Within ML-r2SCAN, CaYPRh3N3 (space group #156) is found to have a D(EF) of 0.38 per eV per atom. Sc4MgC2As (space group #119) was studied in ML-r2SCAN, where its D(EF) equals 0.28 per eV per atom. Ba6MoAu2 (space group #14) was studied in ML-r2SCAN, where its D(EF) equals 0.8 per eV per atom. In7Sn (space group #225) was studied in ML-r2SCAN, where its D(EF) equals 0.46 per eV per atom. Ba2AuIn (space group Amm2) was studied in ML-r2SCAN, where its D(EF) equals 0.8 per eV per atom. Within ML-r2SCAN+rVV10, Y6Zr2TeS3 (space group #12) is found to have a D(EF) of 0.55 per eV per atom. Within ML-r2SCAN, Mg3Hf2Al3 (space group #71) is found to have a D(EF) of 0.39 per eV per atom. TiGa2Sn2 (space group #127) was studied in ML-r2SCAN, where its D(EF) equals 0.47 per eV per atom. MnGaPd6Au2 (space group #99) was studied in ML-r2SCAN, where its D(EF) equals 0.39 per eV per atom. Fe3Pb (space group #59) was studied in ML-r2SCAN, where its D(EF) equals 0.55 per eV per atom. Within ML-r2SCAN, InFe2SnPd3Pt (space group #1) is found to have a D(EF) of 0.46 per eV per atom. Within ML-r2SCAN, Cr13Si4 (space group #55) is found to have a D(EF) of 0.49 per eV per atom. SbV3Mn4 (space group #47) was studied in ML-r2SCAN, where its D(EF) equals 0.44 per eV per atom. Pd5Si3 (space group #55) was studied in ML-r2SCAN, where its D(EF) equals 0.29 per eV per atom. Hf3RhCu2 (space group #65) was studied in ML-r2SCAN, where its D(EF) equals 0.8 per eV per atom. Within ML-r2SCAN, BaTiAu3 (space group #194) is found to have a D(EF) of 0.61 per eV per atom. Within ML-r2SCAN, Co4C (space group #221) is found to have a D(EF) of 0.9 per eV per atom. La6SnGe2S3 (space group #12) was studied in ML-r2SCAN, where its D(EF) equals 0.23 per eV per atom. Fe9Ge4Ru2 (space group I-42m) was studied in ML-r2SCAN, where its D(EF) equals 0.58 per eV per atom. Bi3MoPdW3 (space group #166) was studied in ML-r2SCAN, where its D(EF) equals 0.56 per eV per atom. Within ML-r2SCAN+U, EuMn2O5 (space group #55) is found to have a D(EF) of 0.21 per eV per atom. Within ML-r2SCAN, Hf2Mg3Si4 (space group #14) is found to have a D(EF) of 0.28 per eV per atom. Within ML-r2SCAN, Y3NiPd3Ge2 (space group #189) is found to have a D(EF) of 0.59 per eV per atom. Within ML-r2SCAN, Ti3ScO (space group #65) is found to have a D(EF) of 0.68 per eV per atom.